Na3SiSe3 [C2/m, monoclinic] was studied in ML-hybrid DFT (HSE06), where its estimated band gap equals 3.33 eV.
Within ML-DFT (r2SCAN), YPd [Pnma] is found to have an estimated band gap of 0.00 eV.